Neural-network predictions (not simulated directly).

| crystal | symmetry | case | functional | remark | (+1/0) level relative to the valence band maximum [eV] |
|---|---|---|---|---|---|
| NaSiO(OH)3 | P63 | Na vacancy | ML-DD-RSH-CAM | further charges may be stable | 2.03 |
| La2ZnTiO6 (lanthanum zinc titanate) | P21/c, monoclinic | Nb substitutional on Ti (Nb_{Ti}) | ML-r2SCAN with HSE06 band edges | further charges may be stable | 3.87 |